Approximate values: calculated results with some random noise added.

Density functional theory with approximate HSE06 puts the E_seg (relative to bulk Al0.25Ga0.75As) for Al- or Ga-site Fe at the Al0.25Ga0.75As-on-GaAs(001) interface (areal density 1.56 × 10¹⁴ cm⁻²) at about 0.08 eV.
Entry for SiO2(001) [I-42d]/Cu2WS4(001): approximate r²SCAN+rVV10 with HSE06 band edges VBO (SiO2 relative to Cu2WS4) = about -3.86 eV.
For the point defect Y_Zr in monoclinic ZrO2 (remark: the host may rearrange around Y_Zr(+1)), approximate HSE06 gives the E_c − ε(+/0) as about 5.1 eV.
Approximate HSE06 E_seg (relative to bulk Si0.75Ge0.25) for Sb replacing Ge or Si at the interface between Si0.75Ge0.25 and the Si(110) substrate (areal density 1.19 × 10¹⁴ cm⁻²) (remark: the alloy is an ordered stand-in): about -0.04 eV.
We report the approximate r2SCAN highest solute-jump saddle-point energy E_sp for migration of the O_C–Vac_C pair in 3C-SiC (F-43m, 2+ charge state) as about 2.08 eV.
The predicted migration barrier for 3D diffusion for migration of the Al_Zn–Vac_Zn pair in zinc-blende ZnSe (F-43m, 1- charge state), using approximate r2SCAN, is 1.39 eV.
Based on approximate HSE06, the ε(+/-) − E_v for the point defect F_i in diamond cubic Si (Fd-3m) is estimated at 0.88 eV.
Turning to Si0.5Ge0.5 contacted by amorphous Ti0.50(Si,Ge)0.50 with phosphorus substituted for germanium at site 6 of the film (adjacent to 5 Ti, 1 Ge and 1 Si, wide sample 4), the approximate r²SCAN (VASP, relaxed, k points: 3) bulk-to-site segregation energy amounts to about -1.1 eV.
The approximate r2SCAN result for the E_seg (relative to bulk In0.5Al0.5P) of Sn replacing Al, Ga or In at the interface of In0.5Al0.5P grown on (001) In0.5Ga0.5P (areal density 0.78 × 10¹⁴ cm⁻²) is about -0.11 eV.
Note that the approximate HSE06 with spin–orbit coupling VBO (Hg0.1875Cd0.8125S relative to Hg0.5Zn0.5Se) for the HgxCd1−xS (x = 0.1875)/HgxZn1−xSe (x = 0.5) heterojunction on a (001) InP substrate is about -0.66 eV.
For Zn_i migration in ordered ferroelectric Hf0.5Zr0.5O2 (Pc, neutral charge state), the upper limit of the migration energy within the (0 1 0) plane at the approximate r2SCAN level of theory is about 1.8 eV.
[approximate HSE06] The binding energy (E_F at the CBM, positive = bound) for F on O's site next to P on Si's site in alpha-quartz SiO2 (P3221) is 0.3 eV.
